Surrogate-model predictions

Formula  Method  Remark  Work of separation W_sep [J/m^2]
RbLaSe2 (10-14) [R-3m] covered by MgB2 (10-11) [P6/mmm]  ML-estimated r²SCAN+rVV10  this method failed a lab check: work of separation  0.88
PdSb2 (100) [Pa-3] covered by CuS (0001) [P63/mmc]  ML-estimated r²SCAN+rVV10  -  0.92
NbB (010) [Cmcm] covered by WC (10-10) [P-6m2]  ML-estimated r²SCAN+rVV10  -  5.37
P63/mmc Zr(10-11) on P6/mmm TiB2(10-12)  ML-estimated r²SCAN+rVV10  -  5.48